compound; symmetry; case; functional; result
Al3AsS3; Pc; neutral vacant sulfur site (Va_S), sulfur chemical potential at its upper limit; ML-r²SCAN+rVV10; E_form 3.28 eV
BaSi3; P-421m; -; ML-r2SCAN; predicted bandgap energy 0.00 eV